* I4/mmm Pt2Si(100) on P-3m1 Ho2O2S(0001): ML-r2SCAN+rVV10 (remark: this method failed a lab check) work per unit area to separate the interface into two free surfaces 1.11 J m-2
* Mg12Ti10Be2SiP4N18 (Cc), (111) surface plane: ML-r²SCAN surface energy 1.43 J m-2
* amorphous Si93P7 oxide: ML-r2SCAN+rVV10 (remark: a learned potential made the glass) dens. 2.23 g/cm3
* Ba3Ta2Se9 (P21/c), (112) surface plane: ML-r²SCAN surface energy 0.31 J m-2
* amorphous Ba0.5Ge0.5O1.29N0.14 on 4H-SiC: ML-r2SCAN with hybrid band edges (remark: a learned potential made the glass; this method failed a lab check) electron tunneling barrier 0.10 eV
* Lu2Si2O7 (C2/m), Mg on Lu's site: ML-HSE (remark: further charges may be stable) (0/+) defect level above the top of the valence band 0.01 eV
* C21H17AsO (P21): ML-r2SCAN+rVV10 electron effective mass 5.9 mₑ
* NbYN2 (P4/mmm), V(Nb)[0] center, in the niobium-rich limit: ML-r²SCAN E_f 1.00 eV
* CuFe(ThS3)2 (P21/c): ML-r2SCAN+U+rVV10 estimated E_g 0.80 eV
* CrAl6Si (R-3m), (01-12) surface plane: ML-r2SCAN+rVV10 surface energy 1.23 J m-2
* Ca4CuAuN2 (Amm2): ML-r²SCAN bulk modulus 59 GPa
* Mg2Zn3Cu3Ir4O8 (I4mm): ML-r²SCAN bulk modulus 193 GPa